crystal	theory	remark	density [g/cm³]
Ge55Si22Te13Se10 glass	ML-r²SCAN+rVV10	a learned potential made the glass	4.72